# Predictions of a model fitted to DFT

With ML-r²SCAN with HSE06 band edges, we obtain for a Hg_i center in BeHgSe2 (Pna21, No. 33) (remark: further charges may be stable) a (-/0) CTL above the VBM of 1.94 eV.

Calculations on Cu5ZnPoSbO9 (R3m, No. 160) with ML-r²SCAN+U yield an estimated E_gap of 0.05 eV.

Calculations on Co2MgY5 (Immm, No. 71) with ML-r2SCAN yield a Drude plasma frequency of 1.98 eV.

Calculations on the TiSi-ended Mn5Si3-type Ti5Si3 (0001)–Nb (110) interface with ML-r²SCAN+rVV10 (remark: this method failed a lab check) yield a separation work of 4.09 J m-2.

Calculations on Sc3O5 (P1, No. 1) (T = 300 K) with ML-r2SCAN yield a lattice thermal conductivity κ_pure of isotopically pure material of 6.8 W/(m K).

With ML-r²SCAN+rVV10, we obtain for a neutral Bi vacancy in Mn2Bi9 (C2/c) (Bi-rich) an E_form of 0.53 eV.

With ML-r²SCAN+rVV10, we obtain for a-Si0.91Ca0.09O0.6N0.87 (remark: a learned potential made the glass) a ΔE_form of -1.81 eV/atom.

Calculations on NiK6Si2O8 (P-1, No. 2) with ML-r2SCAN yield an effective mass (holes) of 34 m₀.

With ML-r²SCAN+rVV10, we obtain for a-Ga2O3–HfO2–ZnO (28.2 mol% Ga2O3, 43.6 mol% HfO2, 28.2 mol% ZnO) (remark: a learned potential made the glass) a ΔE_form of -2.59 eV/atom.

With ML-r2SCAN, we obtain for the (111) surface of La2YAlN (P4/mmm) a ΔE_F* (r2SCAN) of -3.26 eV.

With ML-HSE06, we obtain for the (111) face of magnesium nitride (Ia-3, No. 206) (from the bulk band edges) an IP of 4.10 eV.

Calculations on the (001) face of CoHf (Cmcm, No. 63) with ML-r2SCAN yield a surface energy of 2.28 J m-2.

Calculations on Ca5SeS4 (I4/mmm, No. 139) with ML-r2SCAN yield an electronic contribution to the dielectric constant from r2SCAN of 4.63.

Calculations on a-Ge19Si11Se64S6 (at.%) with ML-r²SCAN+rVV10 (remark: a learned potential made the glass) yield an E of 13.0 GPa.

With ML-r2SCAN, we obtain for RbPO2 (Pbcm) a low-frequency dielectric constant of 5.81.

With ML-DD-RSH-CAM, we obtain for an O_P center in boron phosphide (P63mc, No. 186) (remark: further charges may be stable) a (-/0) CTL above the VBM of 1.59 eV.

Calculations on the (1-12) face of InAlB2O6 (P1, No. 1) (from the bulk band edges) with ML-HSE06 yield an IP of 8.87 eV.

With ML-r²SCAN+rVV10, we obtain for the NiSi2 (110)/1L-GeS contact an unrelaxed interfacial cleavage energy of 0.62 J m-2.

With ML-HSE06, we obtain for Ni3CdI4Br4 (P31c, No. 159) an estimated E_gap of 2.51 eV.

Calculations on the (110) face of ferrous hydroxychloride (C2/m, No. 12) (from the bulk band edges) with ML-r²SCAN+U yield an IP of 4.84 eV.

Calculations on Mo5Ti (Cmmm, No. 65) with ML-r2SCAN yield a bulk elastic modulus of 244 GPa.

Calculations on amorphous Ga22In12Te66 with ML-r²SCAN with HSE06's shift (remark: a learned potential made the glass; this method failed a lab check) yield an estimated Tauc-plot optical bandgap of 0.84 eV.

With ML-r²SCAN+rVV10, we obtain for the (100) face of Mo2CuBiO8 (C2/m, No. 12) (from the bulk band edges) an IP of 4.93 eV.

Calculations on SnMn3VTi (P3m1, No. 156) with ML-r2SCAN yield an estimated E_gap of 0.00 eV.

Calculations on AuRu4Ti5 (P4/mmm, No. 123) with ML-r2SCAN yield a Drude plasma frequency of 3.55 eV.

Calculations on Zn4Pt2Th (I4/mmm, No. 139) with ML-r2SCAN yield a formation enthalpy of -0.63 eV/atom.

With ML-r²SCAN+rVV10, we obtain for PaScBa2Se6 (P1, No. 1) an effective mass (holes) of 1.30 m₀.

With ML-r²SCAN+rVV10, we obtain for a-Si16Te23Se61 (at.%) (remark: a learned potential made the glass) an E of 13.8 GPa.

With ML-r²SCAN on a learned potential's paths, we obtain for C vacancy (V_C) diffusion in Ni2Cu2Co3C3 (P-6m2, No. 187) (path: the easiest) a migration energy barrier of 1.51 eV.

With ML-r2SCAN, we obtain for largely disordered Mg3V on top of a-HfSiO4 (remark: a learned potential made the glass) a work of separation with slabs frozen at the interface geometry of 1.85 J m-2.

With ML-r²SCAN+rVV10, we obtain for CuB2SbF11 (C2/c, No. 15) a G-modulus of 9.7 GPa.

Calculations on a-Ta2O5–Y2O3 (89 mol% Ta2O5, 11 mol% Y2O3) with ML-r²SCAN+rVV10 (remark: a learned potential made the glass) yield an E of 92 GPa.